Formula	Symmetry	Case	Method	Remark	Result
Ru2SmIn4Sn	P42/m	-	ML-HSE06	4f levels left out	estimated band gap 0.0 eV
amorphous Tb0.7Pr0.3O1.5 on GaN	-	-	ML-r²SCAN with hybrid band edges	a learned potential made the glass; this method failed a lab check; 4f levels left out	electron barrier 1.3 eV
K2AgAs	Cmcm	-	ML-r2SCAN	-	electronic permittivity 6.2
a-Te-Sb-Se-As (32 at.% Sb, 11 at.% Se and 4 at.% As, balance Te)	-	-	ML-r2SCAN	a learned potential made the glass	static dielectric constant 42
a-SiBON (24.7 at.% Si, 16.5 at.% B, 28.2 at.% O and 30.6 at.% N)	-	-	ML-r²SCAN with HSE06's shift	a learned potential made the glass; this method failed a lab check	estimated Tauc gap 5.0 eV
Pd15As2	P63/mmc	-	ML-r2SCAN	-	shear modulus 34 GPa
Na2TiN2	Pmma	neutral N vacancy, N-rich	ML-r2SCAN	-	formation energy 3.5 eV
KNbO3/K0.5Ag0.5Ta0.25Sb0.75O3 heterojunction grown on NaTa0.25Nb0.75O3(001)	-	-	an ML model of a dielectric-dependent hybrid + spin-orbit coupling	this method failed a lab check	electron barrier from the first layer into the second 0.1 eV